| crystal | theory | remark | result |
|---|---|---|---|
| HgCdTe2(001) [zincblende (100)] on SiO2(001) [P4_32_12] | ML-r2SCAN+rVV10 with HSE06 band edges | - | band offset VBM(HgCdTe2) − VBM(SiO2) 3.57 eV |
| La2O2S(0001) on ZnSiO3(110) | ML-r2SCAN+rVV10 with HSE06 band edges | - | band offset VBM(La2O2S) − VBM(ZnSiO3) 1.80 eV |
| HfSiO4(110) on ZnGa2O4(100) | ML-r2SCAN+rVV10 with HSE06 band edges | - | band offset VBM(HfSiO4) − VBM(ZnGa2O4) -0.06 eV |
| P4/n SrBr2(100) on Pm-3m CsAu(110) | ML-r2SCAN+rVV10 with HSE06 band edges | - | band offset VBM(SrBr2) − VBM(CsAu) -2.75 eV |
| Cm ScAl3N4(010) [wurtzite (11-20)] on R-3 CaSnO3(0001) | ML-r2SCAN+rVV10 with HSE06 band edges | - | band offset VBM(ScAl3N4) − VBM(CaSnO3) 2.12 eV |
| Pm-3m Sr3BiN(110) on R-3m Sb2Te3(0001) | ML-r2SCAN+rVV10 with HSE06 band edges | - | band offset VBM(Sr3BiN) − VBM(Sb2Te3) 0.63 eV |
| NaCl(110) on SnO2(100) | ML-r2SCAN+rVV10 with HSE06 band edges | - | band offset VBM(NaCl) − VBM(SnO2) 0.07 eV |
| P63/mmc InSe(0001) on P63mc CdS(0001)A | ML-r2SCAN+rVV10 with HSE06 band edges | - | band offset VBM(InSe) − VBM(CdS) 0.07 eV |
| P-43m Cu3NbSe4(110) on I-4 ZnIn2Se4(100) | ML-r2SCAN+rVV10 with HSE06 band edges | - | band offset VBM(Cu3NbSe4) − VBM(ZnIn2Se4) 0.90 eV |
| Pcca BiGaO3(001) on Fd-3m Ge(111) | ML-r2SCAN+rVV10 with HSE06 band edges | - | band offset VBM(BiGaO3) − VBM(Ge) -2.53 eV |
| RbTbS2(0001) on ZnO(10-10) | ML-r2SCAN+rVV10 with HSE06 band edges | 4f levels left out | band offset VBM(RbTbS2) − VBM(ZnO) 2.41 eV |
| CaCl2(110) on MnS(100) | ML-r2SCAN+rVV10 with HSE06 band edges | - | band offset VBM(CaCl2) − VBM(MnS) -2.99 eV |
| NbBO4(100) on Bi2O2Se(103) | ML-r2SCAN+rVV10 with HSE06 band edges | - | band offset VBM(NbBO4) − VBM(Bi2O2Se) -2.20 eV |
| Fm-3m PrN(100) on Cmcm Ta3N5(001) | ML-r2SCAN+rVV10 with HSE06 band edges | 4f levels left out | band offset VBM(PrN) − VBM(Ta3N5) 0.58 eV |
| InGaSb2(001) [zincblende (100)] on Si(111) | ML-r2SCAN+rVV10 with HSE06 band edges | - | band offset VBM(InGaSb2) − VBM(Si) 0.47 eV |
| CsBr(110) on LaTaO4(001), lattice match 2 | ML-r2SCAN+rVV10 with HSE06 band edges | - | band offset VBM(CsBr) − VBM(LaTaO4) 0.25 eV |
| P21/c HfO2(11-1) on I-4 Cu2ZnSnS4(100) | ML-r2SCAN+rVV10 with HSE06 band edges | - | band offset VBM(HfO2) − VBM(Cu2ZnSnS4) -2.50 eV |
| CuAlTe2(110) on Li2S(110) | ML-r2SCAN+rVV10 with HSE06 band edges | - | band offset VBM(CuAlTe2) − VBM(Li2S) 2.16 eV |
| LaVO4(001) on La2O2Te(103) | ML-r2SCAN+rVV10 with HSE06 band edges | - | band offset VBM(LaVO4) − VBM(La2O2Te) -3.69 eV |
| F-43m InP(110) on R-3m RbLaO2(10-14) | ML-r2SCAN+rVV10 with HSE06 band edges | - | band offset VBM(InP) − VBM(RbLaO2) 1.07 eV |
| Te2O5(001) on BaO2(001), lattice match 3 | ML-r2SCAN+rVV10 with HSE06 band edges | - | band offset VBM(Te2O5) − VBM(BaO2) -1.88 eV |
| As2Se3(010) on WO3(001) | ML-r2SCAN+rVV10 with HSE06 band edges | - | band offset VBM(As2Se3) − VBM(WO3) 1.76 eV |
| ScVO4(110) on Cu2O(110) | ML-r2SCAN+rVV10 with HSE06 band edges | - | band offset VBM(ScVO4) − VBM(Cu2O) -3.12 eV |
| SnF4(001) on Si3Ge(110) [diamond structure (100)] | ML-r2SCAN+rVV10 with HSE06 band edges | - | band offset VBM(SnF4) − VBM(Si3Ge) -5.19 eV |
| Ca4Bi2O(001) on InP(111)B | ML-r2SCAN+rVV10 with HSE06 band edges | - | band offset VBM(Ca4Bi2O) − VBM(InP) 0.99 eV |
| InGaP2(100) [zincblende (110)] on PbTi3O7(001) | ML-r2SCAN+rVV10 with HSE06 band edges | - | band offset VBM(InGaP2) − VBM(PbTi3O7) 1.60 eV |
| monoclinic Al2O3(100) on CuInSe2(103) | ML-r2SCAN+rVV10 with HSE06 band edges | - | band offset VBM(Al2O3) − VBM(CuInSe2) -2.67 eV |
| SrN2O6(100) on HfS3(001) | ML-r2SCAN+rVV10 with HSE06 band edges | - | band offset VBM(SrN2O6) − VBM(HfS3) -3.09 eV |
| YOF(0001) on Cu2CdSiTe4(001) | ML-r2SCAN+rVV10 with HSE06 band edges | - | band offset VBM(YOF) − VBM(Cu2CdSiTe4) -3.14 eV |
| Bi2SiO5(100) on CdCN2(01-12) | ML-r2SCAN+rVV10 with HSE06 band edges | - | band offset VBM(Bi2SiO5) − VBM(CdCN2) -1.52 eV |
| Pnnm FeP2(101) on I-42d AgGaTe2(110) | ML-r2SCAN+rVV10 with HSE06 band edges | - | band offset VBM(FeP2) − VBM(AgGaTe2) -0.24 eV |
| Ca4Sb2O(001) on KTaO3(100) | ML-r2SCAN+rVV10 with HSE06 band edges | - | band offset VBM(Ca4Sb2O) − VBM(KTaO3) 3.77 eV |